These calculated values have been blurred a little, so none is exact

With approximate HSE06, we obtain for the Si_Hf-O_i pair in monoclinic HfO2 (space group P21/c) a (+2/+1) level measured from the valence band maximum of 0.45 eV.